A fitted model's guesses for known or invented materials (not calculations)

We ran ML-DFT-HSE06 on tetragonal Tl3Na3As2S6 (P4/m) and found that its electronic dielectric constant is 5.80. When orthorhombic CuCs3O3 (Pbca) is calculated with ML-HSE06, on the structure from r2SCAN+U, the electronic dielectric constant is 3.47. When monoclinic FeAl2Ac2Si2S11 (P21/m) is calculated with ML-r2SCAN and PBEsol+U, the electronic dielectric constant is 5.69. When monoclinic LaRbSiS4 (Pm) is calculated with ML-DFT-HSE06, the electronic dielectric constant is 4.16. When orthorhombic Ba2TiO4 (dibarium titanate) (Pnma) is calculated with ML-DFT-r2SCAN, the electronic dielectric constant is 3.63. We ran ML-DFT-HSE06 on monoclinic CuCaNa2Te3O10 (Cm) and found that its electronic dielectric constant is 3.63. When triclinic C12H12F3NO3S (P1) is calculated with ML-r2SCAN and r2SCAN+rVV10, the electronic dielectric constant is 2.56. We ran ML-DFT-r2SCAN on monoclinic HfBaSe3 (P21) and found that its ε_elec from r2SCAN is 8.3. When MnFeSn2O6 (P1) is calculated with ML-PBEsol+U, the electronic dielectric constant is 4.95. When monoclinic Bi2Dy2O7 (P21) is calculated with ML-DFT-r2SCAN, the ε_elec from r2SCAN is 5.24. We ran ML-DFT-r2SCAN on trigonal Sn2PbO6 (P-31m) and found that its electronic dielectric constant is 5.43. When trigonal Gd2O2Se (gadolinium oxyselenide) (P-3m1) is calculated with ML-DFT-r2SCAN, the ε_elec from r2SCAN is 5.36. We ran ML-DFT-HSE06 on Mn2AlBS4 (I-4) and found that its electronic dielectric constant is 5.66. We ran ML-DFT-r2SCAN on PbCo3MnO8 (Cmcm) and found that its electronic dielectric constant is 7.81. When NaYHfO4 (Pnma) is calculated with ML-DFT-HSE06, the electronic dielectric constant is 3.47. When Zn3V4(AsO4)6 (P-1) is calculated with ML-DFT-HSE06, the electronic dielectric constant is 3.66. When orthorhombic AgLaSrSe2S (Cmcm) is calculated with ML-DFT-r2SCAN, the electronic dielectric constant is 6.33. We ran ML-DFT-HSE06 on Hf2PoO6 (C2/c) and found that its electronic dielectric constant is 4.91. We ran ML-DFT-HSE06 on tetragonal ScSiNbO6 (P42nm) and found that its electronic dielectric constant is 4.49. We ran ML-DFT-HSE06 on hexagonal MoZnN2 (P63mc) and found that its electronic dielectric constant is 11.8. When hexagonal Rh2Li3Na3F12 (P63) is calculated with ML-DFT-r2SCAN, the ε_elec from r2SCAN is 2.31. We ran ML-DFT-r2SCAN on monoclinic Y6O10 (C2/m) and found that its electronic dielectric constant is 3.95. When monoclinic PH27C18O5 (C2/m) is calculated with ML-r2SCAN and r2SCAN+rVV10, the electronic dielectric constant is 2.54. We ran ML-DFT-r2SCAN on BaZnAsF (P4/nmm) and found that its ε_elec from r2SCAN is 7.12.